Machine-learning estimates, not calculations

HfO2 (Pca21), Sr_Hf–Cu_i pair | estimated HSE06 (remark: shallow levels aren't counted) | trap depth Ec − Et (2+/+) 5.41 eV
4H-SiC (P63mc), S on C's site next to S on Si's site | ML-estimated HSE06 (remark: shallow levels aren't counted) | trap level Et − Ev (+/0) 2.63 eV
monoclinic ZrO2 (P21/c), N_O–V_Zr pair | estimated HSE06 (remark: shallow levels aren't counted) | trap level Et − Ev (0/2-) 2.83 eV